Approximate values: calculated results with some random noise added.

The approximate r²SCAN result for the energy relative to the main interface site (in place of As, in the second atomic layer of GaAs) of Bi in place of As at the interface of In0.25Ga0.75As on GaAs(001) (1.56×10¹⁴ per cm²) is about -0.05 eV.
Note that the approximate HSE06 + SOC electron barrier from the first layer into the second for the ZnSe/MgS0.875Se0.125 interface grown on ZnSe(001) is about 0.5 eV.
When Re migration by the vacancy mechanism in Nb (Im-3m, bcc, on Nb's site, paired with a vacancy of Nb) is treated with approximate r²SCAN, the top of the highest hop in which the guest moves is 1.72 eV.
Estimated metastable transition level above valence band (-1/-2) for a F–O defect pair (F_O–O_N) in sinoite (Si2N2O) (approximate HSE06): about 5.1 eV.
What does approximate r2SCAN (VASP, unrelaxed, k points: 4) give for the shift of the electron barrier of sample 1 of the Si/amorphous Co0.50Si0.50 junction with Si replaced by P at site 2 of the film (neighbour shell of 4 Co and 2 Si)? about -0.01 eV.
Approximate r²SCAN predicts the segregation energy (from the interior of Si) for the Si/Si0.75Ge0.25(001) heterojunction with Li incorporated interstitially at the interface (areal density 0.83 × 10¹⁴ cm⁻²) (remark: the alloy is an ordered stand-in) to be 0.02 eV.
In approximate HSE06, the migration barrier (in all three dimensions) associated with Ta migration by the interstitial mechanism in Y2O3 (Ia-3, bixbyite, charge +5) (remark: r2SCAN's barrier changed by -0.42 eV from the smaller supercell to the larger, so it may not be converged in the cell's size; In r2SCAN a form with the displaced host atom further from the guest, or the host further rearranged, lies up to 0.8 eV below the lowest compact form) is 1.8 eV.
The value we adopt for the approximate HSE06 segregation energy (from the interior of Si) of Br in an interfacial interstitial site of the Si0.75Ge0.25/Si(110) heterostructure (areal density 1.19 × 10¹⁴ cm⁻²) (remark: another sort of site lies lower; the alloy is an ordered stand-in) is -0.12 eV.
In approximate r2SCAN (VASP, relaxed), the segregation energy from the bulk associated with the In dopant occupying Si site 7 in the film of an a-Ti0.33(Si,Ge)0.67-on-Si0.5Ge0.5 contact (coordination 4 Ti + 2 Ge + 2 Si, sample 4) is about -0.8 eV.
